Properties predicted by machine learning for known or invented materials (not calculations):

According to ML-r2SCAN+U and PBEsol+U, GeRh4S8 (F-43m, #216) has a C11 of 129 GPa.
At the ML-r2SCAN meta-GGA level, TiPd2Zn (I4/mmm) shows a C11 of 213 GPa.
At the ML-r2SCAN meta-GGA level, MgMn12Al7S (magnesium manganese aluminum sulfide) (P1, #1) shows a C11 of 160 GPa.
At the ML-r2SCAN+rVV10 level, ZrTiSe4 (C2/m) shows a C11 of 46 GPa.